GaRh3Hf2 (space group P-3m1)
functional: ML-LDA
shear modulus: 31.0 GPa

RaAg2GeSe4 (space group I-42m)
functional: ML-r²SCAN and PBEsol+U
static permittivity: 12.5

Ga0.5In0.5As/ZnTe interface on a (001) InP substrate
functional: ML-HSE06 + spin-orbit coupling
remark: this method failed a lab check
electron barrier from the first layer into the second: 1.37 eV

CsAs2S3 (space group Imm2), substitutional Sn on the S site
functional: an ML model of the study of a defect (r²SCAN, against HSE06's band edges)
remark: further charges may be stable
defect's formation energy in mid-gap, under the growth that favours it: 2.18 eV

MoRaO4 (space group P21/c)
functional: ML-HSE
electronic permittivity: 3.22

Zn8Bi8Al15Fe (space group C2)
functional: ML-r²SCAN+rVV10
shear modulus: 29.8 GPa

AlAu (space group Pnma), (110) face
functional: ML-r²SCAN
work function: 4.47 eV

Al5W (space group P6322)
functional: ML-r²SCAN
remark: without LO-TO splitting
top optical phonon: 415 cm-1

MnZr6Mg9Si7 (space group Pmmm), Zr and Mn on each other's sites, charge: 0
functional: ML-r²SCAN
energy to exchange two nearby atoms: 0.92 eV

Be8BaAs2P4 (space group Cm), temperature: 300
functional: ML-r²SCAN+rVV10
mean lattice thermal conductivity with one isotope of each element at 300 K by the Boltzmann equation in r2SCAN: 8.1 W/(m K)

BiF2 (space group P31m)
functional: ML-HSE
electronic permittivity: 4.18

Co3Th (space group Pm-3m)
functional: ML-r²SCAN
shear modulus: 38.4 GPa

MgSrBa2 (space group P4mm)
functional: ML-r²SCAN
plasma frequency: 2.22 eV

fcc Cu, dilute Hf solute
functional: ML-r²SCAN
heat of solution from its element: 0.60 eV

Ca5GdIn2AgS10 (space group P-1)
functional: ML-r²SCAN
energy of formation: -1.78 eV/atom

GaSb (111)A/CaAgAs (10-10) stack
functional: ML-r²SCAN+rVV10 with HSE06 band edges
valence offset (film less substrate): -0.29 eV